# ML estimates for known or invented materials

ZnO (10-10) with a ZrSi overlayer by ML-DFT (r2SCAN) → γ_int -0.9 J/m²
O-terminated diamond (100) with a Mo2C overlayer by ML-DFT (r2SCAN) → γ_int -0.7 J/m²
ScB12 on InAlAs2(001) by ML-DFT (r2SCAN) → γ_int 1.5 J/m²
GaN (0001) with a Pd5In3 overlayer by ML-DFT (r2SCAN) → γ_int 1.6 J/m²
ZnO (0001) with a NiSb overlayer by ML-DFT (r2SCAN) → γ_int 1.2 J/m²
Ni4B3 on GaAs(001) by ML-DFT (r2SCAN) → γ_int 1.4 J/m²
InAs (100) with a Hf2Pd overlayer by ML-DFT (r2SCAN) → γ_int 0.1 J/m²
RhO2 on SiGe(110) by ML-DFT (r2SCAN) → γ_int -5.6 J/m²
CdSe (10-10) with a Mg2La overlayer by ML-DFT (r2SCAN) → γ_int -2.0 J/m²
Co on BP(001) by ML-DFT (r2SCAN) → γ_int 2.1 J/m²
AlGaAs2 (001) with an Er5Ga3 overlayer by ML-DFT (r2SCAN) → γ_int -1.1 J/m²
Ta on CdSe(000-1) by ML-DFT (r2SCAN) → γ_int 0.1 J/m²
AlGaAs2 (110) with a TiAl2 overlayer by ML-DFT (r2SCAN) → γ_int 1.0 J/m²
In2AsP (001) with a ScSi overlayer by ML-DFT (r2SCAN) → γ_int -0.3 J/m²
ScAs on BeTe(110) by ML-DFT (r2SCAN) → γ_int 0.3 J/m²
GaN (10-10) with a TiFe overlayer by ML-DFT (r2SCAN) → γ_int 0.9 J/m²
AlN (0001) with a Mg5Ga2 overlayer by ML-DFT (r2SCAN) → γ_int 1.5 J/m²
TiRh3 on Si(110), with segregated Pt by ML-DFT (r2SCAN) → γ_int -1.3 J/m²
N-terminated diamond (100) with a PtGe overlayer by ML-DFT (r2SCAN) → γ_int 3.9 J/m²
CoGa on InP(110) by ML-DFT (r2SCAN) → γ_int 0.9 J/m²
InAlAs2 (110) with a HfRu overlayer by ML-DFT (r2SCAN) → γ_int 1.0 J/m²
ZnS (001) with a Nb3Ga overlayer by ML-DFT (r2SCAN) → γ_int 0.3 J/m²
6H-SiC (000-1) with a NbSn2 overlayer by ML-DFT (r2SCAN) → γ_int 1.7 J/m²
Cd2SeTe (110) with a LaSi2 overlayer by ML-DFT (r2SCAN) → γ_int -0.7 J/m²
BAs (110) with a Nb5Si3 overlayer by ML-DFT (r2SCAN) → γ_int 1.5 J/m²
4H-SiC (000-1) with a VPt2 overlayer by ML-DFT (r2SCAN) → γ_int 1.1 J/m²
InGaAs2 (110) with a VP4 overlayer by ML-DFT (r2SCAN) → γ_int 1.0 J/m²
AlP (110) with a TiB overlayer by ML-DFT (r2SCAN) → γ_int 1.2 J/m²
diamond (111) with a CaGe overlayer by ML-DFT (r2SCAN) → γ_int 3.3 J/m²
AlN (000-1) with an YCu2 overlayer by ML-DFT (r2SCAN) → γ_int 1.4 J/m²
O-terminated diamond (110) with a Ti5Ge3 overlayer by ML-DFT (r2SCAN) → γ_int -3.9 J/m²
InGaP2 (001) with a Nb6C5 overlayer by ML-DFT (r2SCAN) → γ_int 0.7 J/m²